Calculated results with some random noise added

Compound & Symmetry & Case & Theory & Remark & Result \\
\hline
wurtzite GaN & P63mc & iron replacing a gallium atom beside beryllium at a gallium site & approximate HSE06 & - & energy released by the reaction Be_Ga(-1) + Fe_Ga(0) → Be_Ga–Fe_Ga(-1) -0.2 eV \\
monoclinic HfO2 & P21/c & Al on Hf's site next to Lu on Hf's site & approximate HSE06 & the host may rearrange around Al_Hf–Lu_Hf(+1); a lower state of Al_Hf–Lu_Hf(+1) may be missing; the host may rearrange around Al_Hf–Lu_Hf(0) & transition level above valence band (+1/0) 0.19 eV \\
quartz-type GeO2 & - & complex of Al substituting for Ge and Si on the Ge site & approximate HSE06 & - & binding energy of the complex formed via Al_Ge(+1) + Si_Ge(0) → Al_Ge–Si_Ge(+1) -0.23 eV \\
HfZrO4 & Pc & Ti in place of one Hf atom next to Y on the Hf site, an ordered alloy & approximate HSE06 & the host may rearrange around Ti_Hf–Y_Hf(+1); the host may rearrange around Ti_Hf(+2); the host may rearrange around Y_Hf(+1) & pair binding energy for a Fermi level at the host's own trapped hole's level 0.12 eV \\
diamond cubic Si & - & complex of a single Pt atom replacing Si and the H_i defect at nearest-neighbour separation & approximate HSE06 & - & pair binding energy (Pt_Si(-1) + H_i(+1) → Pt_Si–H_i(0)) 1.99 eV \\
4H-SiC & P63mc & nearest-neighbour configuration of interstitial O and P on the C sublattice & approximate HSE06 & P_C–O_i(+1) is lower with its parts further apart; at or just beyond a band edge in HSE06 & transition level below conduction band (+3/+1) 2.84 eV \\
α-Al2O3 & - & Cl-on-O substitution as a nearest neighbour of Ga at a site normally held by Al & approximate HSE06 & - & energy released by the reaction Cl_O(+1) + Ga_Al(0) → Cl_O–Ga_Al(+1) 0.21 eV \\
BN & F-43m & vacancy-mediated indium diffusion, zinc-blende, on B's site, paired with a vacancy of B, charge -3 & approximate r2SCAN & - & migration barrier (in all three dimensions) 3.27 eV \\
monoclinic ZrO2 & - & gallium replacing a zirconium atom paired with strontium replacing a zirconium atom & approximate HSE06 & the host may rearrange around Ga_Zr–Sr_Zr(0); the host may rearrange around Sr_Zr(0) & defect-pair binding energy for Ga_Zr(0) + Sr_Zr(0) → Ga_Zr–Sr_Zr(0) 1.28 eV \\
rutile SnO2 & P42/mnm & nearest-neighbour pair of substitutional Nb on the Sn site and Sb substituting for Sn & approximate HSE06 & - & (+2/+1) level measured from the valence band maximum 3.11 eV \\
sphalerite (ZnS) & - & single Ag atom replacing Zn with a vacancy on the Zn sublattice as its nearest neighbour & approximate HSE06 & the host may rearrange around Ag_Zn–v_Zn(0); Ag_Zn–v_Zn can rearrange into a lower defect & binding energy in the neutral charge state 0.32 eV \\
litharge-type SnO & - & Ar on interstitial sites in the 0 charge state & approximate HSE06 & The lowest form's or the saddle's largest moves, in the smaller cell and then in HSE06, add up to over 0.8 Å, so HSE06's value is less sure & hopping barrier for long-range diffusion (within the (0 0 1) plane) 0.07 eV \\
2H-WSe2 & - & phosphorus in place of one selenium atom beside substitutional oxygen on the selenium sublattice & approximate HSE06 & - & neutral complex dissociation energy -0.52 eV \\
β-Si3N4 & - & B on Si's site next to Mg on Si's site & approximate HSE06 & - & transition level above valence band (-2/-3) 2.33 eV \\
beta-Ga2O3 & - & vacant Ga site beside Zr substituting for Ga & approximate HSE06 & Zr_Ga–v_Ga can rearrange into a lower defect; v_Ga can rearrange into a lower defect & E_B (neutral) 3.17 eV \\
C & Fd-3m & Be_C substitutional defect and the H interstitial side by side & approximate HSE06 & - & binding energy evaluated at the valence band's top 2.58 eV \\
rhombohedral perovskite LaAlO3 & - & first-neighbour pair formed by Sr at a site normally held by La and the N-on-O substitution & approximate HSE06 & - & energy lowering upon pairing, N_O(-1) + Sr_La(-1) → N_O–Sr_La(-2) -0.14 eV \\
InGaZnO4 & P2/m & Sn occupying one In site next to the F_i defect, an ordered alloy & approximate HSE06 & Sn_In–F_i(+1) is lower with its parts further apart; the host may rearrange around Sn_In–F_i(+1); Sn_In–F_i(0) is lower with its parts further apart; Sn_In–F_i can rearrange into a lower defect & transition level above valence band (+1/0) 0.08 eV \\